Crystal  Space group  Functional  Abbe number
C15H10F2Ho2O5  Pc  ML-r2SCAN+rVV10 shifted to the HSE06 gap  19.9
C$_{17}$H$_{19}$MnO$_{2}$  P$\bar{1}$, No. 2  ML-r2SCAN+rVV10 shifted to the HSE06 gap  28.3